compound & space group & method & reflectivity at 550 nm [%] \\
\hline
Au$_2$Zn$_{15}$Nb$_2$Mn$_4$Zr$_{12}$ & P4/mmm & ML-r²SCAN & 56 \\
Pt$_4$In$_3$Al$_6$Sc$_{11}$ & Cmmm & ML-r²SCAN & 53 \\
Zn$_5$Ca & R32 & ML-r²SCAN & 66 \\
Al$_3$BaSi & P4/mmm & ML-r²SCAN & 59 \\